Rough figures, taken from calculations and perturbed at random

monoclinic HfO2, nitrogen interstitial defect complexed with a nitrogen interstitial defect / approximate HSE06 (remark: N_i–N_i(-6) can rearrange into a lower defect; N_i–N_i(-6) is lower with its parts further apart; the host may rearrange around N_i–N_i(-6); N_i–N_i(-6) may not be converged; N_i(-3) can rearrange into a lower defect; the host may rearrange around N_i(-3); N_i can rearrange into a lower defect) / binding energy for (N_i–N_i)⁶⁻ from N_i³⁻ + N_i³⁻ (positive if bound): -1.41 eV
wurtzite AlN (P63mc), Zn on Al's site next to a vacancy of Al / approximate HSE06 (remark: Zn_Al–v_Al can rearrange into a lower defect; v_Al can rearrange into a lower defect) / binding energy for (Zn_Al–V_Al)⁰ from Zn_Al⁻ + V_Al⁺ (positive if bound): 0.62 eV